Surrogate-model predictions

Crystal & Functional & Remark & Work of separation [J/m2] \\
\hline
orthorhombic Mg$_{2}$PN$_{3}$(100) on a rhombohedral MgB$_{9}$N(0001) substrate & ML-predicted r2SCAN+rVV10 & - & 1.44 \\
hexagonal C(0001) on a cubic Mg$_{2}$Ge(111) substrate & ML-predicted r2SCAN+rVV10 & this method failed a lab check: work of separation & 0.44 \\
tetragonal Zr$_{3}$Te(100) on a tetragonal SnF$_{4}$(001) substrate & ML-predicted r2SCAN+rVV10 & this method failed a lab check: work of separation & 3.87 \\
tetragonal Pd$_{4}$Se(100) on a hexagonal Ti$_{2}$AlN(0001) substrate & ML-predicted r2SCAN+rVV10 & - & 5.39 \\